Machine-learning estimates, not calculations

Calculations on R-3m Bi(0001) on Pm-3m Ba3SnO(111) with ML-r2SCAN+rVV10 yield an ideal work of separation (W$_{sep}$) of 0.99 J/m². Calculations on Im$\bar{3}$m tantalum(100) on a Fm$\bar{3}$m potassium oxide (111) substrate with ML-r2SCAN+rVV10 (remark: this method failed a lab check: work of separation) yield an ideal work of separation (W$_{sep}$) of 0.49 J/m². With ML-r2SCAN+rVV10, we obtain for titanium aluminide (101)/Ta-terminated ε-TaN-structured tantalum nitride (0001) (remark: this method has passed no lab check, and failed one on pairs that react) a separation work of 4.94 J/m². Calculations on Pm$\bar{3}$m TaIr$_{3}$(100) on a P6$_{3}$/mmc titanium(10$\bar{1}$0) substrate with ML-r2SCAN+rVV10 yield an ideal work of separation (W$_{sep}$) of 5.99 J/m². With ML-r2SCAN+rVV10, we obtain for P6/mmm hafnium diboride (0001) on a P$\bar{6}$2m CaAgAs(10$\bar{1}$0) substrate (remark: this method failed a lab check: work of separation) an ideal work of separation (W$_{sep}$) of 3.32 J/m². Calculations on Im$\bar{3}$m molybdenum(100) on a Fdd2 Ba$_{3}$P$_{4}$(010) substrate with ML-r2SCAN+rVV10 (remark: this method failed a lab check: work of separation) yield an ideal work of separation (W$_{sep}$) of 2.26 J/m². With ML-r2SCAN+rVV10, we obtain for Pnma chrome carbide (001) on a Pm$\bar{3}$m trinickel silicide (100) substrate an ideal work of separation (W$_{sep}$) of 5.24 J/m². With ML-r2SCAN+rVV10, we obtain for F$\bar{4}$3m gallium antimonide (110) on a P4$_{2}$/nmc hafnium oxide (001) substrate an ideal work of separation (W$_{sep}$) of 0.28 J/m². With ML-r2SCAN+rVV10, we obtain for I4/mmm zirconium dihydride (101) on a P6$_{2}$22 niobium digermanide (10$\bar{1}$0) substrate an ideal work of separation (W$_{sep}$) of 2.26 J/m². With ML-r2SCAN+rVV10, we obtain for P6$_{3}$/mmc ruthenium(10$\bar{1}$0) on an I4/mmm hafnium dihydride (112) substrate an ideal work of separation (W$_{sep}$) of 3.82 J/m². With ML-r2SCAN+rVV10, we obtain for I4/mmm zirconium trialuminide (101) on a P4/mmm titanium aluminide (001) substrate an ideal work of separation (W$_{sep}$) of 3.58 J/m². With ML-r2SCAN+rVV10, we obtain for P6$_{3}$/mmc carbon(0001) on a Fm$\bar{3}$m yttrium dihydride (110) substrate an ideal work of separation (W$_{sep}$) of 1 J/m².